## CaNi3Se4 [R-3m], Se on Ca's site, in the growth that favours it most
ML-r2SCAN+rVV10 with HSE06 band edges results
remark: further charges may be stable
defect formation energy with E_F halfway between the VBM and CBM: 1.08 eV